Surrogate-model predictions

| Formula | Symmetry | Case | Functional | Remark | Result |
|---|---|---|---|---|---|
| aluminium oxide | No. 167 | Zn hopping between interstitial positions, corundum, q = 0 | surrogate r2SCAN | - | migration barrier 1.47 eV |
| HfO2 | Pca21 | C on O's site next to Cu on Hf's site | ML-predicted HSE06 | - | Eb for (C_O-Cu_Hf) (q = +1) from C_O (q = +3) + Cu_Hf (q = -2) (energy released on pairing) 4.47 eV |
| 4H-SiC | P63mc | Al on Si's site next to interstitial F | surrogate HSE06 | - | Eb for EF at the CBM (energy released on pairing) -0.27 eV |
| zinc telluride | No. 216 | W hopping between interstitial positions, zinc-blende, q = +4 | estimated HSE06 | - | migration barrier 1.58 eV |
| germanium | No. 227 | Br–vacancy pair moving on the Ge sublattice, diamond-cubic, q = -1 | ML-estimated r2SCAN | - | migration barrier 1.31 eV |
| alpha-quartz silicon(IV) oxide | No. 154 | pair made of an interstitial Cu atom and P on the Si site (Cu_i–P_Si) | surrogate HSE06 | - | Eb for neutral pair from neutral constituents (energy released on pairing) 3.88 eV |
| wurtzite aluminium nitride | No. 186 | pair made of Mg on the Al site and C on the Al site (MgAl–CAl) | ML-HSE06 | - | Eb for EF at the VBM (energy released on pairing) 0.79 eV |
| ordered Hf0.5Zr0.5O2 | No. 7 | pair made of Zn on the Zr site and Ca on the Hf site (ZnZr–CaHf), an ordered alloy | surrogate HSE06 | - | Eb for neutral pair from neutral constituents (energy released on pairing) 1.2 eV |
| cadmium(II) telluride | No. 216 | Mn hopping between interstitial positions, zinc-blende, q = +2 | ML-predicted r2SCAN | - | migration barrier 0.54 eV |
| monoclinic ZrO2 | P21/c | Ta on Zr's site next to Ta on Zr's site | ML-predicted HSE06 | shallow levels aren't counted | trap depth Ec − Et (0/-) 0.02 eV |
| bixbyite indium sesquioxide | - | pair made of W on the In site and Fe on the In site (WIn–FeIn) | surrogate HSE06 | - | Eb for Fermi level at the host's own trapped hole's level (energy released on pairing) -0.23 eV |
| indium gallium zinc oxide | No. 10 | pair made of Si on the Ga site and Nb on the Zn site (SiGa–NbZn), an ordered alloy | surrogate HSE06 | shallow levels aren't counted | trap level Et − Ev (4+/3+) 1.93 eV |
| anatase (titanium(IV) oxide) | - | pair made of an interstitial Fe atom and C on the O site (Fe_i–C_O) | ML-estimated HSE06 | - | Eb for EF at the CBM (energy released on pairing) 0.59 eV |
| elemental silicon-I | - | pair made of substitutional P and substitutional Ge (PSi–GeSi) | estimated HSE06 | - | Eb for (Ge_Si-P_Si) (q = +1) from Ge_Si (q = 0) + P_Si (q = +1) (energy released on pairing) -0.01 eV |
| BN | F-43m | K on B's site next to interstitial F | ML-HSE06 | - | Eb for (K_B-F_i) (q = +1) from K_B (q = 0) + F_i (q = +1) (energy released on pairing) 2.88 eV |
| beta-trisilicon tetranitride | No. 176 | pair made of Mg on the Si site and Ga on the Si site (MgSi–GaSi) | ML-HSE06 | shallow levels aren't counted | trap level Et − Ev (2-/3-) 2.47 eV |
| HfSiO4 | I41/amd | vacancy of O next to interstitial Ni | ML-HSE06 | shallow levels aren't counted | trap level Et − Ev (2+/+) 3.28 eV |
| disilicon dinitride oxide | No. 36 | Mg hopping between interstitial positions, orthorhombic, q = 0 | ML-r2SCAN | - | migration barrier 0.72 eV |
| wurtzite gallium mononitride | No. 186 | pair made of an interstitial Li atom and an interstitial H atom (Li_i–H_i) | estimated HSE06 | shallow levels aren't counted | trap level Et − Ev (2+/0) 2.21 eV |
| zinc-blende gallium monoarsenide | - | pair made of P on the As site and B on the Ga site (PAs–BGa) | surrogate HSE06 | - | Eb for neutral pair from neutral constituents (energy released on pairing) -0.12 eV |
| 2H-tungsten(IV) sulfide | No. 194 | pair made of Zn on the W site and Ti on the W site (ZnW–TiW) | estimated HSE06 | shallow levels aren't counted | trap level Et − Ev (2-/3-) 1.31 eV |
| Ga2O3 | C2/m | Mo migration by the interstitial mechanism, β-phase, charge 0 | ML-estimated r2SCAN | - | migration barrier 1.03 eV |